A fitted model's guesses for materials that may not exist

crystal, space group, case, functional, lattice thermal conductivity at a grain size of 100 nm [W m-1 K-1]
ErMoO4Cl, "C2/m, #12", at 300 kelvin, ML-r2SCAN, 1.68
Sc(IO3)3 (scandium iodate), "P63, #173", at 300 kelvin, ML-r2SCAN, 1.05
Bi3Y5O12, Ia-3d, at 300 K, ML-r2SCAN, 1.08
BaCr2(P2S7)2, P-1, at 300 K, ML-r2SCAN+U, 1.05
Ca2Mg(CO3)3, "P31c, #159", at 300 kelvin, ML-r2SCAN, 1.88
BaHI, P4/nmm, at 300 K, ML-r2SCAN, 1.81
K2SnCl6 (potassium hexachlorostannate), "Fm-3m, #225", at 300 kelvin, ML-r2SCAN+rVV10, 0.53
LiPrW2O8, P-1, at 300 K, ML-r2SCAN, 1.64
Ba3BiO3I3, "Pnma, #62", at 300 kelvin, ML-r2SCAN+rVV10, 0.63
Al2PtO4, "Pbca, #61", at 300 kelvin, ML-r2SCAN, 12.9
Dy2ThTl2TeSe5, "Immm, #71", at 300 kelvin, ML-r2SCAN+rVV10, 0.81
Mn2GeS4, "Cmmm, #65", at 300 kelvin, ML-r2SCAN, 2.35